According to ML-HSE06+SOC, the Zn0.5Cd0.5Se/In0.25Al0.0625Ga0.6875As heterojunction grown on InP(001) (remark: this method failed a lab check) has a valence-band offset (Zn0.5Cd0.5Se minus In0.25Al0.0625Ga0.6875As) of -0.90 eV.